Machine-learning estimates for real and hypothetical materials.

crystal	symmetry	theory	bulk modulus B [GPa]
GdFeMo₂O₁₀	P4/n, No. 85	ML-r²SCAN+U	34.8